Calculated results with some random noise added

We ran approximate r2SCAN meta-GGA on Au_i migration in fluorite-type calcium difluoride (-1 charge state) (remark: In r2SCAN a form with the displaced host atom further from the guest, or the host further rearranged, lies up to 0.6 eV below the lowest compact form; The lowest form's or the saddle's largest moves, in the smaller cell and then in HSE06, add up to over 0.8 Å, so HSE06's value is less sure) and found that its barrier to migration along the (1 1 1) plane is 0.25 eV.
When Al_i migration in zinc-blende ZnTe (+3 charge state) is calculated with approximate r2SCAN meta-GGA (remark: In r2SCAN a form with the displaced host atom further from the guest, or the host further rearranged, lies up to 0.5 eV below the lowest compact form), the 3D migration barrier is 1.09 eV.
We ran approximate r2SCAN meta-GGA on As_i migration in wurtzite beryllium monoxide (-1 charge state) and found that its 3D migration barrier is 0.85 eV.